Neural-network predictions for materials that may not exist.

Calculations on Sr2MgAsP (Cmc21, #36) with ML-r²SCAN+rVV10 and r²SCAN yield a maximum longitudinal piezoelectric voltage coefficient of 69 mV m/N.